## dicalcium silicide (space group Pnma, orthorhombic), Al incorporated on the Ca sublattice, at the defect's most favorable μ limit
ML-r2SCAN with HSE06 band edges results
remark: further charges may be stable
defect formation energy at the valence band maximum (q = +1): 0.49 eV